Predictions of a model fitted to DFT for materials that may not exist (not first-principles results)

We ran ML-r2SCAN on Zn4AuAg [P4/mmm, #123] and found that its ⟨ε2^inter⟩ (800–2500 nm) is 25.5.

We ran ML-r²SCAN+rVV10 on Cs2Bi [Fmmm] and found that its ⟨ε2^inter⟩ (800–2500 nm) is 1.2.

We ran ML-r2SCAN on Cr5HgSe8 [C2/m, #12] and found that its ⟨ε2^inter⟩ (800–2500 nm) is 10.2.

We ran ML-r2SCAN on Ba3Ti5Ge3Pd4Rh6 [P-3m1, #164] and found that its ⟨ε2^inter⟩ (800–2500 nm) is 28.5.

When TiNb [Fd-3m] is calculated with ML-r2SCAN, the ⟨ε2^inter⟩ (800–2500 nm) is 40.1.

When Zn2Pd3Sc2 [Cmcm, #63] is calculated with ML-r2SCAN, the ⟨ε2^inter⟩ (800–2500 nm) is 43.1.

We ran ML-r2SCAN on Ga3PdSc3 [C2/m, #12] and found that its ⟨ε2^inter⟩ (800–2500 nm) is 38.3.

When GaPt3Zr4 [Pmm2, #25] is calculated with ML-r2SCAN, the ⟨ε2^inter⟩ (800–2500 nm) is 40.3.

We ran ML-r2SCAN on AlSrMg2 [Fm-3m, #225] and found that its ⟨ε2^inter⟩ (800–2500 nm) is 22.7.

When AuPt16Zn3Sc2 [I-4m2, #119] is calculated with ML-r2SCAN, the ⟨ε2^inter⟩ (800–2500 nm) is 52.5.

We ran ML-r2SCAN on Ga3TiLa [Cmcm, #63] and found that its ⟨ε2^inter⟩ (800–2500 nm) is 27.7.

We ran ML-r2SCAN on Ca6Au2Zn [C2/m] and found that its ⟨ε2^inter⟩ (800–2500 nm) is 33.3.

When SrSi4Sn12 [Im-3, #204] is calculated with ML-r2SCAN, the ⟨ε2^inter⟩ (800–2500 nm) is 49.9.

When ordered Ta0.5Nb3.5PdC2N [P-6m2, #187] is calculated with ML-r2SCAN, the ⟨ε2^inter⟩ (800–2500 nm) is 45.6.

When AlRh2AuCa [Imm2, #44] is calculated with ML-r2SCAN, the ⟨ε2^inter⟩ (800–2500 nm) is 30.8.

When AgGdAs2 [P4/nmm, #129] is calculated with ML-r2SCAN, the ⟨ε2^inter⟩ (800–2500 nm) is 14.4.